{"formula": "Ba2Pu(BF4)2F6", "sg": "P1", "xc": "ML-DD-RSH-CAM with spin-orbit coupling", "estimated E_gap [eV]": 8.12}
{"formula": "Na2Ca2Mn2CuO7", "sg": "R-3", "xc": "ML-HSE", "estimated E_gap [eV]": 2.45}
{"formula": "Sc8Sb2RhAuS7", "sg": "C2/m", "xc": "ML-HSE", "estimated E_gap [eV]": 0.00}
{"formula": "Cs3Ge3Sb", "sg": "R3m", "xc": "ML-HSE", "estimated E_gap [eV]": 1.59}
{"formula": "IrAsS4", "sg": "C2/m", "xc": "ML-DD-r²SCANH with spin-orbit coupling", "estimated E_gap [eV]": 1.16}
{"formula": "CaPd3V4O12", "sg": "Cmcm", "xc": "ML-HSE", "estimated E_gap [eV]": 0.17}
{"formula": "K2TlMg2F7", "sg": "I4/mmm", "xc": "ML-HSE", "estimated E_gap [eV]": 6.39}
{"formula": "RaHf(AsO4)2", "sg": "P-3", "xc": "ML-HSE", "estimated E_gap [eV]": 6.07}